Estimated by a model fitted to DFT

β-Ga2O3 [C2/m], As at a site normally held by Ga immediately neighbouring the Cd-on-Ga substitution
functional: ML-estimated HSE06
energy gain upon As_Ga(+2) + Cd_Ga(-1) → As_Ga–Cd_Ga(+1): 1.02 eV

alpha-Al2O3, one Ca atom in place of a host Al atom in the first coordination shell of S on the O sublattice
functional: surrogate HSE06
charge-conserving binding energy for Ca_Al(-1) + S_O(+2) → Ca_Al–S_O(+1): 1.78 eV

fluorite CaF2, C-on-Ca substitution adjacent to the F interstitial
functional: ML-estimated HSE06
binding energy of the +2 complex: 1.23 eV

2H-WS2, single Co interstitial and one Li atom in an interstitial position on neighbouring sites
functional: ML-predicted HSE06
energy lowering upon pairing, Co_i(0) + Li_i(+1) + e⁻ → Co_i–Li_i(0): 0.08 eV

α-quartz SiO2 [P3221], nearest-neighbour pair of Na at an interstitial site and P at a site normally held by Si
functional: surrogate HSE06
equilibrium binding energy at the valence band's top: -1.29 eV

hexagonal La2O3 [P-3m1], complex of substitutional tantalum on the lanthanum sublattice and titanium replacing a lanthanum atom
functional: ML-HSE06
complex binding energy, Ta_La(+1) + Ti_La(0) → Ta_La–Ti_La(+1): 0.51 eV

4H-SiC, O occupying one C site adjacent to the Sc_Si substitutional defect
functional: ML-predicted HSE06
charge-conserving binding energy for O_C(+1) + Sc_Si(-1) → O_C–Sc_Si(0): 2 eV

rutile SnO2 [P42/mnm], In_Sn substitution paired with Sc in place of one Sn atom
functional: ML-HSE06
binding energy for all-neutral constituents: 0.73 eV

C [Fd-3m], P on C's site next to interstitial Mn
functional: ML-predicted HSE06
pair binding energy (P_C(+1) + Mn_i(+2) → P_C–Mn_i(+3)): -1.82 eV

hexagonal GaN, one Zr atom in place of a host Ga atom adjacent to Sn at a site normally held by Ga
functional: ML-estimated HSE06
neutral complex dissociation energy: -0.28 eV

ferroelectric orthorhombic HfO2, arsenic substituting for oxygen paired with a Mn_Hf substitution
functional: estimated HSE06
complex binding energy for total charge +2: 2.37 eV

germanium, single Sr atom replacing Ge directly beside substitutional Si on the Ge site
functional: ML-HSE06
binding energy at E_F = the valence band's top: 0.22 eV

wurtzite BeO, first-neighbour pair formed by one P atom in place of a host Be atom and the Cl-on-O substitution
functional: estimated HSE06
binding energy of the neutral pair: 4.7 eV

hafnon, HfSiO4, V_O defect in the first coordination shell of a vacant Si site
functional: estimated HSE06
binding energy (attraction positive) for v_O(+1) + v_Si(-4) → v_O–v_Si(-3): 3.35 eV

zinc-blende ZnSe [F-43m], O_Se substitution next to a V_Zn vacancy
functional: ML-predicted HSE06
energy gain upon O_Se(0) + v_Zn(0) → O_Se–v_Zn(0): 0.49 eV

tetragonal SrTiO3 [I4/mcm], Ag on Sr's site next to interstitial vanadium (V, which isn't a vacancy)
functional: ML-predicted DFT-HSE06
association energy (positive means attraction) for Ag_Sr[-] + vanadium_i[2+] -> (Ag_Sr–vanadium_i)[+]: 0.75 eV